# A fitted model's guesses for materials that may not exist (not first-principles results)

## Zr$_6$Sc$_3$Al$_3$Ag$_3$Ru$_4$ (Cmmm, orthorhombic)
ML-DFT-r2SCAN results
resistivity–mean free path product along the worst axis: 42.5 ×10⁻¹⁶ Ω m²

## LaMgAl (Cmcm, orthorhombic)
ML-DFT-r2SCAN results
root-mean-square Fermi velocity: 3.98 ×10⁵ m/s

## MgAl$_{14}$In (R$\bar{3}$m, rhombohedral)
ML-DFT-r2SCAN results
Im ε$_{inter}$ at ħω = 1 eV: 82

## AgIn(SO$_4$)$_2$ (R$\bar{3}$, rhombohedral)
ML-r2SCAN+U shifted to the HSE06 gap results
double refraction at long wavelengths: 0.0130

## As$_6$MnTe$_2$ (P31m, trigonal)
ML-DFT-r2SCAN results
elastic constant C$_{13}$: 15 GPa

## Zr$_4$NiIr (I422, tetragonal)
ML-DFT-r2SCAN results
bulk modulus: 136 GPa

## Sr2OS (Cmc21), at 300 K
ML-DFT-r2SCAN results
C$_V$: 1.59 MJ/(m³ K)

## RuO$_2$(110)/Pd(111) interface
ML-r2SCAN+rVV10 results
remark: this method failed a lab check
work of adhesion (limited to the metal's work of cohesion): 1.91 J/m²

## C49-type TiSi$_2$(001)/Li(110) interface
ML-r2SCAN+rVV10 results
interfacial separation: 1.87 Å

## ZnO(10$\bar{1}$0)/Mg(0001) interface
ML-r2SCAN+rVV10 results
remark: this method failed a lab check
work of adhesion (limited to the metal's work of cohesion): 1.39 J/m²

## BaMnGe$_2$O$_7$ (C2, monoclinic)
ML-r2SCAN+U results
valence-band separation E$_{v1}$ − E$_{v2}$ within the VBM spin channel: 0.093 eV

## MgCrSiO$_6$ (P4$_2$nm, tetragonal), at 300 K
ML-DFT-r2SCAN results
C$_V$: 3.04 MJ/(m³ K)

## Ag5CdSbO6 (P-31c)
ML-DFT-r2SCAN results
elastic constant C$_{12}$: 93 GPa

## Sc$_3$Pd$_2$O$_7$ (R$\bar{3}$m, rhombohedral)
ML-DFT-r2SCAN results
wavelength of the dip in R(λ): 589 nm

## BaAgIn$_2$Al (I4mm, tetragonal)
ML-DFT-r2SCAN results
elastic constant C$_{13}$: 41 GPa

## Ti$_4$Rh$_5$Cu (P4/mmm, tetragonal)
ML-DFT-r2SCAN results
spectral reflectance R(λ) at 450 nm: 53.2 %

## AgInTeS (Cc, monoclinic)
ML-r2SCAN+rVV10 results
vibrational Helmholtz free energy at 50 K: 23.2 meV/atom

## P63/mmc Ti3SiC2(0001) on F-43m ZnTe(111)B, fit 3
ML-r2SCAN+rVV10 results
shortest nearest-neighbor distance across the interface: 2.59 Å

## Y$_8$Bi$_3$AsTe$_4$ (R$\bar{3}$m, rhombohedral)
ML-r2SCAN+rVV10 results
real part of the dielectric function at 633 nm: 7.1

## Ca6AlAu2 (Immm)
ML-DFT-r2SCAN results
elastic constant C$_{12}$: 25 GPa

## Nd3TaO7 (P63/mmc)
ML-DFT-r2SCAN results
remark: 4f levels left out
estimated minimum direct band gap with spin-orbit coupling: 3.91 eV

## Cs$_2$HgPb (Cmcm, orthorhombic)
ML-DFT-r2SCAN results
refractive index (RI): 3.25

## ErTa$_2$N$_4$ (Pnma, orthorhombic)
ML-DFT-r2SCAN results
Im ε$_{inter}$ at ħω = 5 eV: 8.13

## NbAuCa4O8 (No. 65)
ML-r2SCAN+U results
largest gap in the phonon spectrum: 19 cm-1